corundum-structured In2O3(11−20) with a Tl(0001) overlayer by ML-r2SCAN+rVV10 (remark: this method failed a lab check) => work of separation W_sep 0.88 J/m²
Ca-terminated CaTiO3(010) with an Au(111) overlayer by ML-r2SCAN+rVV10 (remark: this method failed a lab check) => work of separation W_sep 0.80 J/m²